Output of a DFT surrogate (not simulated directly):

Crystal	Symmetry	Method	Remark	Result
GaN(11−20) (wurtzite type) covered by TiAl(101)	-	ML-r2SCAN+rVV10	-	interface spacing 1.7 Å
Na3CaCd2F9	P-3m1, #164	ML-r2SCAN+SOC	-	conduction-band spin-splitting coefficient α 0.000 eV Å
MnIn31P32	P-43m, #215	ML-DFT (r2SCAN)	-	Fermi-level density of states 0.16 per eV per atom
Sc2Pd3Cu4	C2/m, #12	ML-DFT (r2SCAN)	probably metallic, and in good metals electrons carry most of the heat	minimum phonon thermal conductivity 0.9 W m-1 K-1